Estimates, from a fitted model

# ML-estimated direct band gap [eV]; ML-estimated bulk modulus [GPa]; ML-estimated Debye temperature [K]; ML-estimated energy of formation [eV atom⁻¹]
aluminum iron oxide (Al$_{0.65}$Fe$_{1.35}$O$_{3}$) = 2.52, 201, 661, -2.27
silver titanium selenide (Ag$_{4}$TiSe$_{4}$) = 1.54, 40.4, 166, -0.47
NaEu$_{2}$BO$_{5}$ = 2.46, 105, 385, -3.04
AgSbCl$_{4}$ = 3.66, 19.8, 147, -0.84
tin indium sulfide (Sn$_{0.87}$In$_{0.13}$S) = 1.31, 34.7, 217, -0.49
BH12O2Br3N2 = 5.64, 16.0, 253, -0.73
Sr$_{3}$CaSi$_{2}$O$_{8}$ = 6.85, 98, 488, -3.41
Ag2ZrO3 = 2.76, 114, 283, -1.91
lithium bismuth bromide (Li$_{2}$BiBr$_{5}$) = 3.11, 17.3, 154, -1.22
Ge0.5Sn0.5S (Pnma) = 1.42, 39.4, 240, -0.46
indium(III) chloride = 5.64, 13.4, 166, -1.40
CdHI = 3.54, 14.1, 125, -0.29
SiSe$_{0.24}$S$_{0.76}$ = 1.98, 29.6, 298, -0.52
nickel gallium telluride (NiGa$_{2}$Te$_{4}$) = 0.65, 33.9, 186, -0.40
copper silver indium sulfide (Cu$_{0.88}$Ag$_{0.12}$In$_{5}$S$_{8}$) = 1.64, 67, 258, -0.69
Y8.3La0.7S6O7.5 = 3.90, 112, 392, -3.40
PrFeCl3 = 2.47, 39.9, 226, -1.96
cesium lutetium copper selenide (CsLu$_{2}$CuSe$_{4}$) = 1.80, 49.1, 205, -1.65
Sn$_{0.93}$Sb$_{0.07}$S$_{2}$ = 2.50, 29.5, 230, -0.48
lithium aluminum tin selenide (LiAlSnSe$_{3}$) = 1.97, 30.2, 221, -0.90
nickel gallium selenide (NiGa$_{2}$Se$_{4}$) (P-3m1, No. 164) = 1.14, 38.9, 213, -0.66
Au2Hf4O11 = 3.14, 195, 379, -2.73
Ge$_{3}$IrP$_{3}$ = 1.61, 129, 431, -0.44
potassium titanium silver sulfide (K$_{2}$TiAg$_{2}$S$_{4}$) = 2.66, 27.5, 224, -1.09
CuBiMo2O8 = 1.66, 84, 333, -1.66
lanthanum bismuth oxide (LaBiO$_{3}$) = 3.42, 74, 264, -2.50
Ba0.3Sr0.7ZrN2 (P4/nmm) = 1.88, 113, 391, -1.53
sodium orthotantalate = 5.28, 76, 415, -2.55
rubidium selenide (RbSe) = 2.29, 16.3, 150, -1.09
gallium iron oxide (Ga$_{1.83}$Fe$_{0.17}$O$_{3}$) = 4.17, 198, 558, -2.18
cobalt silver zirconium selenide (Co$_{3}$Ag$_{2}$Zr$_{2}$Se$_{8}$) = 0.69, 59, 207, -0.76
barium terbium copper sulfide (BaTbCuS$_{3}$) (Pnma, No. 62) = 2.39, 58, 273, -1.95